Within ML-r2SCAN meta-GGA, Cr2 Ge2 Sc1 (Pbcm) is found to have an E_coh of 4.2 eV per atom.